| Formula | Space group | System | Functional | γ_surf [J/m^2] |
|---|---|---|---|---|
| Pt20Sb7 | R-3 | (21-31) surface | ML-r2SCAN+rVV10 | 1.50 |
| rhombohedral BaTi(AsO4)2 (0001) surface | R-3m | - | ML-r2SCAN | 0.61 |
| cubic Lu2Se3 (lutetium(III) selenide) | Ia-3 | (332) surface | ML-r2SCAN | 0.62 |
| LiNi16Ge15 | Pm | (010) surface | ML-r2SCAN | 1.43 |
| tetragonal Sb4Pt3Zn (102) surface | P4/mmm | - | ML-r2SCAN | 0.56 |
| trigonal ZnGa2ZrN4 (zinc gallium zirconium nitride) | P3m1 | (11-20) surface | ML-r2SCAN | 1.65 |
| monoclinic Cu8In7YSe8S8 (021) surface | C2 | - | ML-r2SCAN | 0.46 |
| orthorhombic Hg-Rh-Ir compound Hg2RhIr2 (013) surface | Immm | - | ML-r2SCAN | 1.03 |
| trigonal Ba4Cd3Cu8HgTe8S8 (01-11) surface | P-3 | - | ML-r2SCAN+rVV10 | 0.52 |
| HgBeSe2 | Pna21 | (100) surface | ML-r2SCAN | 0.27 |
| trigonal CaAuSi4 (calcium gold silicide) | P-3m1 | (10-10) surface | ML-r2SCAN | 0.95 |
| monoclinic Ag2HgSnSeS3 (001) surface | Cm | - | ML-r2SCAN+rVV10 | 0.37 |